According to ML-r2SCAN, amorphous Y50Ti29Zr21 oxide (remark: a learned potential made the glass) has a static dielectric constant of 22.
According to ML-r2SCAN+rVV10 with HSE06 band edges, Y (10-10)/1L phosphorene (remark: this method failed a lab check) has an electron barrier of 0.9 eV.
At the ML-r2SCAN level, the ZnCu2GeTe4 (100) surface (space group #82) shows an adsorption energy of O by r2SCAN of 0.5 eV.
According to ML-r2SCAN+rVV10, Cs2DyBiSb2Se7 (space group P-1) (at 300 K) has an isotopically pure lattice thermal conductivity of 0.5 W/(m K).
At the ML-r2SCAN+rVV10 level, GaCsP2 (space group #14) shows a hole mass of 1.1 m_e.
According to ML-r2SCAN, from the Fermi surface, PbHf3Ba2N9 (space group #221) has a mean plasma frequency of 3.0 eV.
At the ML-r2SCAN+rVV10 with HSE06 band edges level, the Ba vacancy (V_Ba) in InBa3Se4Br (space group #140) (in the growth regime where the defect forms most readily) (remark: further charges may be stable) shows a formation energy with Fermi level in mid gap of 0.2 eV.
At the ML-r2SCAN level, BeGeO3 (space group P21/c) shows a mean lattice thermal conductivity with one isotope of each element at 300 K by the Boltzmann equation in r2SCAN of 12 W/(m K).